As4GeSr2 in I-42d, No. 122 | ML-r²SCAN+rVV10 | estimated VBM–CBM gap 0.6 eV